compound & space group & system & theory & remark & ionization potential [eV] \\
\hline
AuPO4 (gold(III) phosphate) & C2/c, no. 15 & (10-1) facet, from the bulk band edges & ML-HSE06 & - & 9.01 \\
Cu(OH)F & P21/c & (011) surface, from the bulk band edges & ML-HSE06 & - & 7.80 \\
(010) HfK2S2Se surface & Cmcm, no. 63 & from the bulk band edges & ML-HSE06 & - & 4.28 \\
(112) Ca3Mo4N2O9 surface & Cm, no. 8 & from the bulk band edges & ML-r2SCAN & - & 4.18 \\
TaOCl3 & P63/m & (11-20) surface, from the bulk band edges & ML-r²SCAN+rVV10 & - & 8.23 \\
(110) Na2Se4SiZn surface & Pmn21, no. 31 & from the bulk band edges & ML-HSE06 & - & 5.01 \\
(0001) CsDyS2 surface & R-3m, no. 166 & from the bulk band edges & ML-r²SCAN+rVV10 & 4f levels left out & 1.91 \\
(110) Bi2Te4Zn surface & Pnma, no. 62 & from the bulk band edges & ML-HSE06 & - & 5.38 \\